# Values estimated by a neural network for real and hypothetical materials (not calculations)

[ML-r2SCAN] YSrSb (space group I-4c2), (001) surface: surface energy γ = 0.54 J/m²
[ML-r²SCAN+rVV10] CdNpBr6 (space group C2/m), (20-1) surface: surface energy γ = 0.15 J/m²